Machine-learning estimates, not calculations

zinc-blende gallium arsenide (F4̄3m, cubic), As-site P adjacent to vanadium at an interstitial site / estimated HSE06 / binding energy (positive if they attract) (P_As(0) + vanadium_i(+2) → P_As–vanadium_i(+2)): 0.07 eV
4H-SiC, Bi on Si's site next to C on Si's site / ML-HSE06 / binding energy (positive if they attract) (Bi_Si(-1) + C_Si(0) → Bi_Si–C_Si(-1)): 0.53 eV
silicon, nearest-neighbor pair of a C interstitial and a missing Si atom / estimated HSE06 / pair binding energy at total charge +1: 3.17 eV
orthorhombic Si2N2O, single Y atom replacing Si as a nearest neighbour of substitutional Te on the O site / ML-estimated HSE06 / binding energy for E_F pinned at the conduction band's bottom: -0.66 eV
HfO2 (Pca21), B_Hf-W_Hf pair / estimated HSE06 / binding energy (positive if they attract) (B_Hf(-1) + W_Hf(+1) → B_Hf–W_Hf(0)): 0.68 eV
wurtzite GaN, B replacing a Ga atom next to Ba replacing a Ga atom / ML-estimated HSE06 / binding energy for E_F pinned at the valence band's top: 1.18 eV
alpha-Al2O3, C_O substitutional defect adjacent to Ba at a site normally held by Al / ML-HSE06 / defect-pair binding energy for Ba_Al(-1) + C_O(-2) → Ba_Al–C_O(-3): -0.62 eV
diamond-cubic Ge (Fd-3m), F substituting for Ge next to a Cu_i interstitial / ML-estimated HSE06 / energy gain upon F_Ge(-1) + Cu_i(+1) + e⁻ → F_Ge–Cu_i(-1): 1.21 eV
rutile GeO2 (P42/mnm), one C atom in place of a host O atom with Ga occupying one O site as its nearest neighbour / ML-predicted HSE06 / binding energy (positive if they attract) (between neutral defects): 2.74 eV
monoclinic ZrO2, Al on Zr's site next to a vacancy of Zr / ML-predicted HSE06 / binding energy with pair and constituents neutral: 1.09 eV
c-BN, B on N's site next to Y on B's site / ML-estimated HSE06 / binding energy (positive if they attract) (B_N(+1) + Y_B(0) → B_N–Y_B(+1)): 2.01 eV
cubic BAs (F-43m), V_B vacancy beside Y replacing a B atom / surrogate HSE06 / fixed-charge binding energy for Y_B(0) + v_B(-1) → Y_B–v_B(-1): 1.15 eV
zinc-blende SiGe (F-43m), nearest-neighbour configuration of the O_i defect and a single C atom replacing Ge, an ordered alloy / estimated HSE06 / binding energy in the neutral charge state: 0.65 eV
crystalline InGaZnO4, with Ga and Zn ordered in rows, Si_Zn substitutional defect next to a single Ti atom replacing Ga / surrogate HSE06 / fixed-charge binding energy for Si_Zn(+2) + Ti_Ga(+1) → Si_Zn–Ti_Ga(+3): -0.51 eV